Within ML-r²SCAN+rVV10 with HSE06 band edges, an YbPd (110) [Pm-3m]/Al2O3 (100) [C2/m] Schottky contact (remark: this method failed a lab check) is found to have an electron barrier height of 1.51 eV.
NiB/H-terminated diamond (100) was studied in ML-r2SCAN, where its interfacial energy σ equals 1.99 J m⁻².